# Learned estimates of DFT results for materials that may not exist (not simulated directly)

formula  theory  remark  work of separation [J m⁻²]
Tl(0001) bonded to Ti-terminated Ti2SC(0001)  ML-r2SCAN+rVV10  this method failed a lab check  2.44
Mg(0001) bonded to La-terminated La2SiO5(010)  ML-r2SCAN+rVV10  this method failed a lab check  0.76
Ag(001) bonded to LiNbO3(11−20)  ML-r2SCAN+rVV10  this method failed a lab check  0.65
Ca(001) bonded to corundum-structured Al2O3(01−12)  ML-r2SCAN+rVV10  this method failed a lab check  1.33
Rh(001) bonded to ZnWO4(010)  ML-r2SCAN+rVV10  this method failed a lab check  1.24
TiN(001) bonded to bixbyite-structured In2O3(110)  ML-r2SCAN+rVV10  this method failed a lab check  1.82
W(110) on Li2O(110) (antifluorite structure)  ML-r2SCAN+rVV10  this method failed a lab check  1.53
Ag(001) bonded to Nb2C(01−11)  ML-r2SCAN+rVV10  this method failed a lab check  2.45
In(101) bonded to N-terminated Ta2N(0001)  ML-r2SCAN+rVV10  this method failed a lab check  1.06
Pd(111) bonded to Sc-terminated ScB2(11−21)  ML-r2SCAN+rVV10  this method failed a lab check  3.64
Pt(001) bonded to Al-terminated Ti3AlC2(0001)  ML-r2SCAN+rVV10  this method failed a lab check  5.21
Ga(010) bonded to SrO(001)  ML-r2SCAN+rVV10  this method failed a lab check  0.77
NiAl(110) bonded to Ti-terminated PbTiO3(100)  ML-r2SCAN+rVV10  this method failed a lab check  1.27
Pt(001) bonded to YF3(010)  ML-r2SCAN+rVV10  this method failed a lab check  0.44
Zn(0001) bonded to CaF2(110)  ML-r2SCAN+rVV10  this method failed a lab check  0.43
Pb(001) bonded to LiAlO2(100)  ML-r2SCAN+rVV10  this method failed a lab check  0.29